trigonal Ba<sub>5</sub>Pt<sub>2</sub>O<sub>9</sub> (P321, trigonal), carbon substitutional on oxygen (C<sub>O</sub>) by ML-DFT-HSE06 (remark: further charges may be stable) → (0/+) donor level above the valence band 0.89 eV
Ra8ZrTi7O24 (Pna21), O migration by the vacancy mechanism, charge: -2, path: the easiest by ML-r2SCAN on a learned potential's paths → migration barrier 0.66 eV